{"formula": "Zr2Ta3Ti", "sg": "R-3m", "xc": "ML-r2SCAN", "reflectance (450 nm) [%]": 57.6}
{"formula": "Y3AsSn", "sg": "Cmcm", "xc": "ML-r2SCAN", "reflectance (450 nm) [%]": 39.2}
{"formula": "CaAuCuAl", "sg": "C2/m", "xc": "ML-r2SCAN", "reflectance (450 nm) [%]": 52.2}
{"formula": "CrMo3Si2C2", "sg": "P3m1", "xc": "ML-r2SCAN", "reflectance (450 nm) [%]": 48.0}
{"formula": "Sr2PtAl", "sg": "R3m", "xc": "ML-r2SCAN", "reflectance (450 nm) [%]": 53.2}
{"formula": "Ca2YZn9", "sg": "R-3m", "xc": "ML-r2SCAN", "reflectance (450 nm) [%]": 54.5}
{"formula": "CoNb2Al3", "sg": "P4/mmm", "xc": "ML-r2SCAN", "reflectance (450 nm) [%]": 49.6}
{"formula": "MoFeCoIr", "sg": "Pmmm", "xc": "ML-r2SCAN", "reflectance (450 nm) [%]": 66.7}
{"formula": "ZrPt2", "sg": "I4/mmm", "xc": "ML-r2SCAN", "reflectance (450 nm) [%]": 48.1}
{"formula": "La3Rh7P2", "sg": "Cmmm", "xc": "ML-r2SCAN", "reflectance (450 nm) [%]": 50.8}
{"formula": "CaRh2Al5", "sg": "Immm", "xc": "ML-r2SCAN", "reflectance (450 nm) [%]": 50.0}
{"formula": "Ca4MgIn3Ga2Si5", "sg": "R-3m", "xc": "ML-r2SCAN", "reflectance (450 nm) [%]": 51.4}
{"formula": "Dy3AlN", "sg": "Pm-3m", "xc": "ML-r2SCAN", "reflectance (450 nm) [%]": 54.0}
{"formula": "Ca4In8Sn6GeP", "sg": "R-3", "xc": "ML-r2SCAN", "reflectance (450 nm) [%]": 67.7}
{"formula": "Sm5Ga3", "sg": "P4/ncc", "xc": "ML-r2SCAN", "reflectance (450 nm) [%]": 42.6}
{"formula": "Zr3GaO", "sg": "Cmcm", "xc": "ML-r2SCAN", "reflectance (450 nm) [%]": 47.2}